- tetragonal BaTe₂(101)/tetragonal Ba₂OTe(001) heterostructure: ML-r²SCAN+rVV10 with HSE06 band edges valence band step from the substrate to the film 0.8 eV
- F-43m GaP(111)B on P-3m1 Pd3P2S8(0001): ML-r²SCAN+rVV10 with HSE06 band edges valence band step from the substrate to the film 1.9 eV
- F-43m ZnS(110) on Pnma SrSnO3(101), fit 2: ML-r²SCAN+rVV10 with HSE06 band edges valence band step from the substrate to the film 1.3 eV
- perovskite KTaO₃(110)/tetragonal CuInS₂(101) heterostructure: ML-r²SCAN+rVV10 with HSE06 band edges valence band step from the substrate to the film -2.7 eV
- Cmcm InVO4(011) on Cm ScAl3N4(010) [wurtzite (11-20)]: ML-r²SCAN+rVV10 with HSE06 band edges valence band step from the substrate to the film -1.5 eV
- rhombohedral Y₆WO₁₂(112̄0)/rhombohedral SbI₃(011̄2) heterostructure: ML-r²SCAN+rVV10 with HSE06 band edges valence band step from the substrate to the film -0.7 eV
- Fm-3m LiF(100) on I4/mcm Ba3SiO5(110): ML-r²SCAN+rVV10 with HSE06 band edges valence band step from the substrate to the film -4.2 eV
- hexagonal MoS₂(0001)/orthorhombic RuP₂(101) heterostructure: ML-r²SCAN+rVV10 with HSE06 band edges valence band step from the substrate to the film -0.2 eV
- cubic Ar(100)/cubic Si(111) heterostructure, lattice match 2: ML-r²SCAN+rVV10 with HSE06 band edges valence band step from the substrate to the film -5.7 eV
- Fm-3m NaF(100) on R-3m Cs2O(0001), fit 2: ML-r²SCAN+rVV10 with HSE06 band edges valence band step from the substrate to the film -6.1 eV
- monoclinic HfO₂(101̄)/tetragonal CuInS₂(101) heterostructure: ML-r²SCAN+rVV10 with HSE06 band edges valence band step from the substrate to the film -2.5 eV
- B1 KI(100)/α-Mg₃Sb₂(101̄1) heterostructure: ML-r²SCAN+rVV10 with HSE06 band edges valence band step from the substrate to the film -3.1 eV